Machine-learning estimates, not calculations

At the estimated HSE06 level, Y on Ca's site next to interstitial Cu in CaF2 (space group Fm-3m) shows a binding energy for (Y_Ca–Cu_i)^•• from Y_Ca^• + Cu_i^• (energy released on pairing) of -0.31 eV.
According to ML-estimated HSE06, a complex of a Ti dopant on a Zr site and a Re dopant on a Hf site in ordered Hf0.5Zr0.5O2 (space group No. 7) (long-range-ordered alloy) has a binding energy for (Re_Hf–Ti_Zr)′ from Re_Hf^× + Ti_Zr′ (energy released on pairing) of 0.16 eV.
According to ML-estimated HSE06, a complex of interstitial H and a Si dopant on a Zn site in zinc telluride (space group No. 216) (remark: shallow levels aren't counted) has a (+1/-1) charge transition level below the CBM of 0.59 eV.
At the ML-r2SCAN level, Sb migration by the interstitial mechanism in Sc2O3 (space group Ia-3) (bixbyite, charge +1) shows a migration barrier of 1.25 eV.
According to ML-estimated HSE06, a complex of a P dopant on an In site and a P dopant on an In site in CuAu-type In0.5Ga0.5As (long-range-ordered alloy) has a binding energy for (P_In–P_In)^•• from P_In^• + P_In^• (energy released on pairing) of 0.64 eV.
According to ML-predicted HSE06, Ge on Ga's site next to Sr on Ga's site in beta-Ga2O3 (space group C2/m) (remark: shallow levels aren't counted) has a (+1/0) charge transition level above the VBM of 0.63 eV.
At the surrogate HSE06 level, interstitial Co next to interstitial Co in diamond cubic Si (space group Fd-3m) (remark: shallow levels aren't counted) shows a (+2/+1) charge transition level below the CBM of 0.5 eV.
At the ML-estimated HSE06 level, a complex of a La dopant on a Ga site and a Ga-on-N antisite defect in wurtzite gallium nitride shows a binding energy for (Ga_N–La_Ga)^× from Ga_N^× + La_Ga^× (energy released on pairing) of 0.42 eV.
At the estimated HSE06 level, a complex of an In dopant on a Ga site and an As-on-Ga antisite defect in cubic gallium arsenide (remark: shallow levels aren't counted) shows a (+2/+1) charge transition level below the CBM of 0.89 eV.
According to ML-estimated HSE06, a complex of an In dopant on a Zn site and a C dopant on an O site in wurtzite zinc oxide (remark: shallow levels aren't counted) has a (+3/+1) charge transition level below the CBM of 2.23 eV.
At the ML-HSE06 level, a complex of a Ga dopant on a Si site and a Be dopant on a Ge site in zinc blende Si0.5Ge0.5 (long-range-ordered alloy) (remark: shallow levels aren't counted) shows a (-1/-2) charge transition level below the CBM of 0.89 eV.
At the ML-estimated HSE06 level, a complex of a substitutional Si impurity and a substitutional N impurity in diamond (carbon) shows a binding energy for neutral defects (energy released on pairing) of 1 eV.
At the ML-predicted HSE06 level, a complex of interstitial K and a Ga dopant on a Ge site in α-quartz germanium dioxide (space group No. 152) (remark: shallow levels aren't counted) shows a (0/-2) charge transition level above the VBM of 5.34 eV.
According to estimated HSE06, a complex of a Se dopant on an O site and a F dopant on an O site in monoclinic hafnium oxide (space group No. 14) (remark: shallow levels aren't counted) has a (+7/+5) charge transition level above the VBM of 0.54 eV.
At the surrogate HSE06 level, a complex of interstitial H and a Li dopant on a Zr site in zircon (ZrSiO4) (remark: shallow levels aren't counted) shows a (0/-2) charge transition level above the VBM of 1.35 eV.
At the ML-predicted HSE06 level, a complex of a Sr dopant on a Sn site and a Na dopant on a Sn site in romarchite (tin monoxide) shows a binding energy for neutral defects (energy released on pairing) of 0.16 eV.
According to surrogate HSE06, a complex of interstitial vanadium and a Na dopant on a Si site in alpha-quartz silica (space group No. 154) (remark: shallow levels aren't counted) has a (+2/+1) charge transition level above the VBM of 0.49 eV.
According to ML-predicted HSE06, a complex of interstitial K and a Ta dopant on an Al site in wurtzite aluminum nitride (remark: shallow levels aren't counted) has a (+1/0) charge transition level above the VBM of 4.71 eV.
At the surrogate HSE06 level, C on Zr's site next to interstitial K in monoclinic ZrO2 (space group P21/c) (remark: shallow levels aren't counted) shows a (-1/-3) charge transition level above the VBM of 4.47 eV.
At the ML-HSE06 level, a complex of a Fe dopant on a Ti site and a Be dopant on a Sr site in tetragonal strontium titanate (space group No. 140) shows a binding energy for (Be_Sr–Fe_Ti)^• from Be_Sr^× + Fe_Ti^• (energy released on pairing) of 0.12 eV.
According to ML-predicted HSE06, Sr on Ga's site next to interstitial Ni in zinc-blende GaP (space group F-43m) has a binding energy for (Sr_Ga–Ni_i)′ from Sr_Ga′ + Ni_i^× (energy released on pairing) of 0.26 eV.
According to ML-estimated HSE06, a complex of interstitial Cu and a F dopant on an O site in hexagonal lanthanum oxide (space group No. 164) (remark: shallow levels aren't counted) has a (+2/0) charge transition level above the VBM of 4.32 eV.
According to ML-HSE06, a complex of interstitial H and a Re dopant on an In site in bixbyite indium oxide (space group No. 206) has a binding energy for (Re_In–H_i)^• from Re_In^• + H_i^• + e⁻ (energy released on pairing) of -0.07 eV.
At the ML-predicted HSE06 level, Mo on Al's site next to interstitial Co in α-Al2O3 (space group R-3c) shows a binding energy for (Mo_Al–Co_i)^••• from Mo_Al^• + Co_i^•• (energy released on pairing) of -0.7 eV.
According to ML-estimated HSE06, diffusion of the C_Te-v_Te complex in cadmium telluride (space group No. 216) (zinc-blende, 2+ charge state) has a migration barrier of 1.47 eV.
At the surrogate r2SCAN level, diffusion of interstitial Ti in silicon carbide (space group No. 186) (4H, neutral charge state) shows a migration barrier of 2.47 eV.
At the surrogate HSE06 level, diffusion of interstitial Te in lithium tantalate (space group No. 161) (rhombohedral, neutral charge state) shows a migration barrier of 0.9 eV.
At the surrogate HSE06 level, a complex of a Be dopant on a B site and an As dopant on a B site in boron nitride (space group No. 216) shows a binding energy for (As_B–Be_B)′ from As_B^× + Be_B′ (energy released on pairing) of 0.27 eV.
At the ML-estimated HSE06 level, a complex of a Sn dopant on an Al site and a Na dopant on an Al site in zinc blende aluminum arsenide (space group No. 216) shows a binding energy for (Na_Al–Sn_Al)^• from Na_Al^× + Sn_Al^• (energy released on pairing) of 0.19 eV.
At the estimated r2SCAN level, diffusion of the C_Co-v_Co complex in cobalt (space group No. 194) (hcp) shows a migration barrier of 0.9 eV.
At the ML-estimated r2SCAN level, diffusion of interstitial Ru in disilicon dinitride oxide (space group No. 36) (orthorhombic, 2+ charge state) shows a migration barrier of 0.87 eV.
At the ML-estimated HSE06 level, a complex of interstitial Fe and a La dopant on a Mg site in rock salt magnesium oxide shows a binding energy for (La_Mg–Fe_i)^× from La_Mg^• + Fe_i^× + e⁻ (energy released on pairing) of 0.42 eV.